Surrogate-model predictions

Calculations on Ba on Zr's site next to W on Zr's site in monoclinic ZrO2 with ML-HSE06 yield a fixed-charge binding energy for Ba_Zr(-2) + W_Zr(0) → Ba_Zr–W_Zr(-2) of 0.2 eV.

With ML-estimated HSE06, we obtain for N in place of one F atom next to a missing F atom in CaF2 [Fm-3m] a charge-conserving binding energy for N_F(-2) + v_F(+1) → N_F–v_F(-1) of 1.8 eV.

Calculations on a complex of germanium on the indium site and interstitial potassium in bixbyite In2O3 [Ia-3] with ML-estimated HSE06 yield a binding energy (positive if they attract) (between neutral defects) of -0.14 eV.

Calculations on arsenic at a tungsten site next to a lutetium atom occupying a tungsten site in 2H-WSe2 [P63/mmc] with ML-HSE06 yield a binding energy of the pair in charge state -1 of 0.53 eV.

Calculations on a complex of one Zr atom in place of a host Si atom and interstitial K at nearest-neighbour separation in Si2N2O [Cmc21] with ML-estimated HSE06 yield a binding energy (positive if they attract) (between neutral defects) of 1.68 eV.

With ML-predicted HSE06, we obtain for substitutional N on the C sublattice paired with a K_i interstitial in diamond a binding energy associated with N_C(0) + K_i(+1) → N_C–K_i(+1) of 0.83 eV.

Calculations on Si on Al's site next to Zn on Al's site in θ-Al2O3 with ML-HSE06 yield a binding energy (positive if they attract) (Si_Al(-1) + Zn_Al(-1) → Si_Al–Zn_Al(-2)) of -0.09 eV.

With ML-predicted HSE06, we obtain for a vacancy of Te next to interstitial vanadium (V, which isn't a vacancy) in ZnTe [F-43m] a binding energy of the complex (> 0 is attractive) for (V(Te)-vanadium(i))••• from V(Te)•• + vanadium(i)• of -0.24 eV.

Calculations on Nb at a Mo site paired with interstitial Na in bulk 2H-MoS2 with ML-predicted HSE06 yield a binding energy of the neutral pair of 1.82 eV.

With surrogate HSE06, we obtain for Na at a site normally held by Hf and La occupying one Hf site side by side in monoclinic HfO2 [P21/c] a pair binding energy (La_Hf(0) + Na_Hf(0) → La_Hf–Na_Hf(0)) of 0.99 eV.

With ML-HSE06, we obtain for the first-neighbour pair formed by In at a site normally held by Ga and a single As atom replacing Ga in zinc-blende GaAs [F-43m] a binding energy of the neutral pair of 0.08 eV.

With ML-HSE06, we obtain for B occupying one Zr site in the first coordination shell of Al at a site normally held by Zr in HfZrO4 [Pc] (an ordered alloy) a complex binding energy for total charge +1 of 1.29 eV.

Calculations on the Mg_Si-F_i pair in 4H-SiC with surrogate HSE06 yield a complex binding energy for total charge 0 of 2.03 eV.

Calculations on a Br_Te substitution beside arsenic substituting for tellurium in zinc-blende CdTe with ML-HSE06 yield a binding energy for all-neutral constituents of 1.74 eV.

Calculations on P on Si's site next to Zn on Si's site in α-quartz SiO2 with surrogate HSE06 yield a pair binding energy (P_Si(+1) + Zn_Si(-1) → P_Si–Zn_Si(0)) of 1.63 eV.

Calculations on substitutional carbon on the magnesium sublattice next to a magnesium atom occupying an oxygen site in rock-salt MgO with estimated HSE06 yield a complex binding energy, C_Mg(+1) + Mg_O(0) → C_Mg–Mg_O(+1) of 4.94 eV.

With ML-predicted HSE06, we obtain for one Lu atom in place of a host Ga atom in the first coordination shell of Cu at a site normally held by Ga in wurtzite GaN a neutral binding energy of 0.15 eV.

Calculations on the Na_Y-P_O pair in cubic Y2O3 [Ia-3] with ML-predicted HSE06 yield a pair binding energy at total charge +1 of 2.88 eV.

Calculations on a single B atom replacing Sn and Mg at a site normally held by Sn side by side in litharge-type SnO with estimated HSE06 yield a fixed-charge binding energy (q = -1) of 0.58 eV.

Calculations on the nearest-neighbour configuration of substitutional Mg on the In site and In occupying one P site in zinc-blende InP with ML-estimated HSE06 yield a binding energy (positive if they attract) (In_P(+2) + Mg_In(-1) + h⁺ → In_P–Mg_In(+2)) of 1.31 eV.

Calculations on the C_O-Fe_Ga pair in monoclinic Ga2O3 with ML-predicted HSE06 yield a defect-pair binding energy for C_O(+3) + Fe_Ga(0) → C_O–Fe_Ga(+3) of 0.77 eV.

Calculations on a Ga atom occupying a N site next to Re in place of one Al atom in wurtzite AlN with ML-estimated HSE06 yield a binding energy of the -1 complex of 1.94 eV.

With estimated HSE06, we obtain for the 1NN complex of Y occupying one Ge site with W on the Ge sublattice in quartz-type GeO2 a defect-pair binding energy for W_Ge(+1) + Y_Ge(-1) → W_Ge–Y_Ge(0) of 1.18 eV.

Calculations on the O vacancy in the first coordination shell of interstitial C in hafnon (HfSiO4) with surrogate HSE06 yield an energy released by the reaction v_O(+2) + C_i(+4) → v_O–C_i(+6) of -1.75 eV.

Calculations on a single N vacancy adjacent to Ta on the B sublattice in h-BN [P63/mmc] with ML-estimated HSE06 yield a binding energy (positive if they attract) (Ta_B(+2) + v_N(+1) → Ta_B–v_N(+3)) of 0.31 eV.

With ML-predicted HSE06, we obtain for B on Si's site next to interstitial Li in diamond cubic Si [Fd-3m] a binding energy of the complex formed via B_Si(-1) + Li_i(+1) → B_Si–Li_i(0) of 0.34 eV.

With ML-HSE06, we obtain for N substituting for O next to substitutional Si on the Ti sublattice in rutile TiO2 [P42/mnm] a binding energy (positive if they attract) (N_O(-1) + Si_Ti(0) → N_O–Si_Ti(-1)) of -0.03 eV.

Calculations on Lu on In's site next to W on In's site in crystalline InGaZnO4, with Ga and Zn ordered in rows with ML-HSE06 yield a pair binding energy at total charge +1 of 0.11 eV.

Calculations on an extra, interstitial C atom paired with a F interstitial in zinc-blende GaP with ML-estimated HSE06 yield a pair binding energy (C_i(-2) + F_i(-1) → C_i–F_i(-3)) of -0.14 eV.

Calculations on silicon in place of one scandium atom paired with a Zn_Sc substitution in cubic Sc2O3 [Ia-3] with estimated HSE06 yield a defect-pair binding energy for Si_Sc(+1) + Zn_Sc(-1) → Si_Sc–Zn_Sc(0) of 0.66 eV.

Calculations on the Fe-on-Ce substitution and a single Zn atom replacing Ce on neighbouring sites in ceria (CeO2) [Fm-3m] with surrogate HSE06 yield a binding energy (positive if they attract) (Fe_Ce(+1) + Zn_Ce(-1) → Fe_Ce–Zn_Ce(0)) of 0.75 eV.

With estimated HSE06, we obtain for the Al-on-Si substitution next to the Ta_Zr substitutional defect in zircon, ZrSiO4 a binding energy of the pair in charge state -1 of 0.15 eV.